Surrogate-model predictions

Pm-3m ScAl3(110) on I4/mmm Sr2TiO4(001) | estimated r2SCAN+rVV10 (remark: this method failed a lab check: work of separation) | work of separation 1.76 J/m²
tetragonal Ti5Se4(110)/cubic ZrIr3(100) interface | estimated r2SCAN+rVV10 | work of separation 2.66 J/m²
CsCl-type NdHg(100)/tetragonal NbP(001) interface | estimated r2SCAN+rVV10 | work of separation 3.14 J/m²
cubic TiN(100)/tetragonal Cu2ZnGeS4(110) interface | estimated r2SCAN+rVV10 (remark: this method failed a lab check: work of separation) | work of separation 0.77 J/m²
P213 CoSi(110) on Pm-3m Ni3Si(110) | estimated r2SCAN+rVV10 | work of separation 4.26 J/m²
orthorhombic Zn2SnO4(100) [spinel (110)]/cubic YNiBi(110) interface | estimated r2SCAN+rVV10 | work of separation 2.03 J/m²
tetragonal Ti2N(111)/monoclinic LaVO4(010) interface | estimated r2SCAN+rVV10 (remark: this method failed a lab check: work of separation) | work of separation 2.53 J/m²
tetragonal Ga2AsP(100) [zincblende (110)]/Th3P4-type Th3Sb4(110) interface | estimated r2SCAN+rVV10 | work of separation 1.14 J/m²
fcc Co(100)/orthorhombic CaTiO3(010) interface | estimated r2SCAN+rVV10 (remark: this method failed a lab check: work of separation) | work of separation 1.83 J/m²
TiAl(101) on TaN-ended TaN(0001) (ε-TaN structure) | estimated r2SCAN+rVV10 (remark: this method has passed no lab check, and failed one on pairs that react) | work of separation 3.44 J/m²
Im-3m Nb(110) on Pnma LaInO3(001) | estimated r2SCAN+rVV10 (remark: this method failed a lab check: work of separation) | work of separation 3.52 J/m²
tetragonal FePt(001)/monoclinic YTaO4(001) interface | estimated r2SCAN+rVV10 (remark: this method failed a lab check: work of separation) | work of separation 1.8 J/m²
rhombohedral SrNiF6(11-20)/hexagonal SrCuAs(10-12) interface | estimated r2SCAN+rVV10 | work of separation 2.75 J/m²
Pm-3m VTc(100) on Fm-3m PtIn2(111) | estimated r2SCAN+rVV10 | work of separation 2.75 J/m²
Pm-3m SrTiO3(110) on R-3m AgScO2(0001) | estimated r2SCAN+rVV10 | work of separation 0.97 J/m²
cubic In2O3(110)/rhombohedral B6P(10-11) interface | estimated r2SCAN+rVV10 | work of separation 2.75 J/m²